{"compound": "orthorhombic PbGe2S4", "space_group": "Cccm", "method": "ML-r2SCAN shifted to the HSE06 gap with spin–orbit coupling", "refractive index at long wavelengths": 2.87}